Surrogate-model predictions

- Pt(111) [Fm-3m]/Zr3GeO8(001) [I-42m]: ML-predicted r2SCAN+rVV10 (remark: this method failed a lab check: work of separation) work of separation per unit area 1.21 J/m^2
- La(0001) [P6_3/mmc]/LuMg(100) [Pm-3m]: ML-predicted r2SCAN+rVV10 work of separation per unit area 2.09 J/m^2